{"compound": "I4/mmm Na4OI2(001) on I41/a HfGeO4(001)", "method": "ML-r2SCAN+rVV10 with HSE06 band edges", "band offset VBM(Na4OI2) − VBM(HfGeO4) [eV]": 3.17}
{"compound": "Ba2CdCo3F12", "space_group": "Pc", "method": "ML-r2SCAN+U", "hole effective mass [m₀]": 36}
{"compound": "Ti3Mn8V", "space_group": "Cm, #8", "method": "ML-r²SCAN", "E_f [eV per atom]": -0.07}
{"compound": "Pt3Pb/a-HfSiO4", "method": "ML-r²SCAN", "remark": "a learned potential made the glass", "work of separation W_sep without relaxation [J m⁻²]": 0.44}